Values estimated by a neural network for known or invented materials (not calculations)

ML-DFT (r2SCAN) predicts that the (110) face of CsYSe2 [I4/mcm] has an ionization potential of 3.6 eV.
ML-DFT (r2SCAN) predicts that the (116) face of Ga4SiC4 [I-42m] has an ionization potential of 4.7 eV.
ML-DFT (r2SCAN) predicts that the (011) face of PtSn7O16 [Immm] has an ionization potential of 7.3 eV.
ML-DFT (r2SCAN) gives the (201) face of LiCaBr5 [Pnma] an ionization potential of 6.7 eV.